## Nb1 S3 Sn1 Y1 (Cmcm)
ML-DFT (r2SCAN) results
E_coh per atom: 5.1 eV atom⁻¹

## In2Bi2C4N2H16S7 (C2/c)
ML-r2SCAN+rVV10 results
E_coh per atom: 3.7 eV atom⁻¹

## K1 La2 O8 Pd2 (Cm)
ML-DFT (r2SCAN) results
E_coh per atom: 4.9 eV atom⁻¹

## Al4 Pt1 Zn1 (P2_1/m)
ML-DFT (r2SCAN) results
E_coh per atom: 4.0 eV atom⁻¹

## Hf4 N3 Sn2 (Cmcm)
ML-DFT (r2SCAN) results
E_coh per atom: 6.5 eV atom⁻¹

## Ag2 Nb1 O4 S2 V2 (R3m)
ML-DFT (r2SCAN) results
E_coh per atom: 5.3 eV atom⁻¹

## Zr2PaCuTe (P21/m)
ML-DFT (r2SCAN) results
E_coh per atom: 5.2 eV atom⁻¹

## Fe13Si3Ni13Rh3 (P4/mmm)
ML-DFT (r2SCAN) results
E_coh per atom: 4.9 eV atom⁻¹

## Ra3Cr2S6 (R-3c)
ML-r2SCAN+rVV10 results
E_coh per atom: 4.6 eV atom⁻¹

## Sb1 Se1 Ti5 (Pca2_1)
ML-r2SCAN+rVV10 results
E_coh per atom: 4.9 eV atom⁻¹

## In1 Se1 Te2 Y4 (P2/m)
ML-r2SCAN+rVV10 results
E_coh per atom: 4.9 eV atom⁻¹

## titanium nickel tin (F-43m)
ML-r2SCAN+rVV10 results
E_coh per atom: 5.0 eV atom⁻¹

## Ag5 Cu5 Ir2 (P1)
ML-DFT (r2SCAN) results
E_coh per atom: 3.9 eV atom⁻¹

## Cu1 Ni1 Ru2 (I422)
ML-DFT (r2SCAN) results
E_coh per atom: 5.1 eV atom⁻¹

## YMgRhIn3 (Pmma)
ML-DFT (r2SCAN) results
E_coh per atom: 3.7 eV atom⁻¹

## Bi2 Ca2 O5 (P-3)
ML-r2SCAN+rVV10 results
E_coh per atom: 4.8 eV atom⁻¹

## Ga2 Ru1 Zn1 (P4/mmm)
ML-DFT (r2SCAN) results
E_coh per atom: 3.5 eV atom⁻¹

## Ag1 Ba4 Co15 Ru9 Te5 (R3)
ML-DFT (r2SCAN) results
E_coh per atom: 4.4 eV atom⁻¹

## Au1 Br4 Lu1 (I-4)
ML-r2SCAN+rVV10 results
E_coh per atom: 3.7 eV atom⁻¹

## Ge2 Th1 Ti1 (P4/nmm)
ML-DFT (r2SCAN) results
E_coh per atom: 5.4 eV atom⁻¹

## Ca6 N33 P3 Sc26 Sr3 (P4/mmm)
ML-DFT (r2SCAN) results
E_coh per atom: 5.9 eV atom⁻¹

## Sr2Y2Se5 (P4/mmm)
ML-DFT (r2SCAN) results
E_coh per atom: 4.7 eV atom⁻¹

## Ba1 Hf7 La1 O22 Sc1 Si2 (Pmm2)
ML-DFT (r2SCAN) results
E_coh per atom: 7.3 eV atom⁻¹

## Ta10Mo7S2 (I4/mmm)
ML-r2SCAN+rVV10 results
E_coh per atom: 7.2 eV atom⁻¹